{"compound": "amorphous Si–K–O (26.3 at.% Si, 14.1 at.% K and 59.6 at.% O)", "method": "ML-r2SCAN meta-GGA", "remark": "a learned potential made the glass", "static dielectric constant": 5.69}
{"compound": "amorphous GeTeSe (atomic ratio Ge:Te:Se = 6:9:85)", "method": "ML-r2SCAN meta-GGA", "remark": "a learned potential made the glass", "static dielectric constant": 10.2}
{"compound": "amorphous Ti–Y–O (28.8 at.% Ti, 5.5 at.% Y and 65.8 at.% O)", "method": "ML-r2SCAN meta-GGA", "remark": "a learned potential made the glass", "static dielectric constant": 29.7}
{"compound": "amorphous Hf39Al31Si18Ti12 oxide", "method": "ML-r2SCAN meta-GGA", "remark": "a learned potential made the glass", "static dielectric constant": 12.7}
{"compound": "amorphous Ta–Hf–Zn–O (20.5 at.% Ta, 7.1 at.% Hf, 3.4 at.% Zn and 68.9 at.% O)", "method": "ML-r2SCAN meta-GGA", "remark": "a learned potential made the glass", "static dielectric constant": 18.5}
{"compound": "amorphous Sn–Al–Si–O (17 at.% Sn, 12.4 at.% Al, 6 at.% Si and 64.6 at.% O)", "method": "ML-r2SCAN meta-GGA", "remark": "a learned potential made the glass", "static dielectric constant": 10.7}
{"compound": "amorphous Si61Ta24Al15 oxide", "method": "ML-r2SCAN meta-GGA", "remark": "a learned potential made the glass", "static dielectric constant": 6.03}
{"compound": "amorphous Co44Hf39Zr17 oxynitride with 55% N", "method": "ML-r2SCAN meta-GGA", "remark": "a learned potential made the glass", "static dielectric constant": 23.4}
{"compound": "amorphous GeSbTeSe (atomic ratio Ge:Sb:Te:Se = 14:22:20:44)", "method": "ML-r2SCAN meta-GGA", "remark": "a learned potential made the glass", "static dielectric constant": 20.0}
{"compound": "amorphous CaAsS (atomic ratio Ca:As:S = 38:18:44)", "method": "ML-r2SCAN meta-GGA", "remark": "a learned potential made the glass", "static dielectric constant": 14.1}
{"compound": "amorphous Ti–Hf–Al–O (15.2 at.% Ti, 12.1 at.% Hf, 7.3 at.% Al and 65.5 at.% O)", "method": "ML-r2SCAN meta-GGA", "remark": "a learned potential made the glass", "static dielectric constant": 20.2}
{"compound": "amorphous Hf–Sc–Al–O–N (17.3 at.% Hf, 12.2 at.% Sc, 9.8 at.% Al, 47.4 at.% O and 13.4 at.% N)", "method": "ML-r2SCAN meta-GGA", "remark": "a learned potential made the glass", "static dielectric constant": 18.9}
{"compound": "amorphous B–Mg–Al–O–N (18.2 at.% B, 14.5 at.% Mg, 14 at.% Al, 34.1 at.% O and 19.2 at.% N)", "method": "ML-r2SCAN meta-GGA", "remark": "a learned potential made the glass", "static dielectric constant": 7.9}
{"compound": "amorphous ScAsTe (atomic ratio Sc:As:Te = 19:47:34)", "method": "ML-r2SCAN meta-GGA", "remark": "a learned potential made the glass", "static dielectric constant": 21.8}
{"compound": "amorphous Ti–Bi–W–O (21.4 at.% Ti, 5.5 at.% Bi, 5.5 at.% W and 67.6 at.% O)", "method": "ML-r2SCAN meta-GGA", "remark": "a learned potential made the glass", "static dielectric constant": 27.3}
{"compound": "amorphous Si–Zr–O (17 at.% Si, 16.3 at.% Zr and 66.7 at.% O)", "method": "ML-r2SCAN meta-GGA", "remark": "a learned potential made the glass", "static dielectric constant": 10.3}
{"compound": "amorphous Ge45Te28Se27", "method": "ML-r2SCAN meta-GGA", "remark": "a learned potential made the glass", "static dielectric constant": 24.2}
{"compound": "amorphous SiO (atomic ratio Si:O = 94:6, ρ = 2.329 g/cm³)", "method": "ML-r2SCAN meta-GGA", "remark": "a learned potential made the glass", "static dielectric constant": 16.0}
{"compound": "amorphous AsSe (atomic ratio As:Se = 53:47)", "method": "ML-r2SCAN meta-GGA", "remark": "a learned potential made the glass", "static dielectric constant": 11.8}
{"compound": "amorphous Al39Ta32B29 oxide", "method": "ML-r2SCAN meta-GGA", "remark": "a learned potential made the glass", "static dielectric constant": 9.1}
{"compound": "amorphous Si62Al19P19 oxide", "method": "ML-r2SCAN meta-GGA", "remark": "a learned potential made the glass", "static dielectric constant": 4.17}
{"compound": "amorphous Hf38Ge25Te37", "method": "ML-r2SCAN meta-GGA", "remark": "a learned potential made the glass", "static dielectric constant": 20.1}
{"compound": "amorphous Te–Si–O (23 at.% Te, 10.3 at.% Si and 66.7 at.% O)", "method": "ML-r2SCAN meta-GGA", "remark": "a learned potential made the glass", "static dielectric constant": 14.5}
{"compound": "amorphous HfN (atomic ratio Hf:N = 61:39, ρ = 3.029 g/cm³)", "method": "ML-r2SCAN meta-GGA", "remark": "a learned potential made the glass", "static dielectric constant": 17.0}
{"compound": "amorphous InSrSbSe (atomic ratio In:Sr:Sb:Se = 53:9:20:18)", "method": "ML-r2SCAN meta-GGA", "remark": "a learned potential made the glass", "static dielectric constant": 28.9}
{"compound": "amorphous Fe50Te35La15 oxide", "method": "ML-r2SCAN meta-GGA", "remark": "a learned potential made the glass", "static dielectric constant": 17.9}
{"compound": "amorphous Zr–Sc–O (31.6 at.% Zr, 2 at.% Sc and 66.3 at.% O)", "method": "ML-r2SCAN meta-GGA", "remark": "a learned potential made the glass", "static dielectric constant": 24.1}
{"compound": "amorphous Ge–Sn–Nb–O (27.3 at.% Ge, 3 at.% Sn, 2.6 at.% Nb and 67.1 at.% O)", "method": "ML-r2SCAN meta-GGA", "remark": "a learned potential made the glass", "static dielectric constant": 6.83}
{"compound": "amorphous Ba–Al–O–N (28.8 at.% Ba, 21.8 at.% Al, 25.2 at.% O and 24.2 at.% N)", "method": "ML-r2SCAN meta-GGA", "remark": "a learned potential made the glass", "static dielectric constant": 16.2}
{"compound": "amorphous GeSiSe (atomic ratio Ge:Si:Se = 45:11:44)", "method": "ML-r2SCAN meta-GGA", "remark": "a learned potential made the glass", "static dielectric constant": 16.9}
{"compound": "amorphous Si–Y–Al–Nb–O (17.1 at.% Si, 8 at.% Y, 5.6 at.% Al, 4.2 at.% Nb and 65.1 at.% O)", "method": "ML-r2SCAN meta-GGA", "remark": "a learned potential made the glass", "static dielectric constant": 8.9}
{"compound": "amorphous In–Si–Ga–W–O (22.8 at.% In, 6.4 at.% Si, 6 at.% Ga, 2.2 at.% W and 62.6 at.% O)", "method": "ML-r2SCAN meta-GGA", "remark": "a learned potential made the glass", "static dielectric constant": 13.2}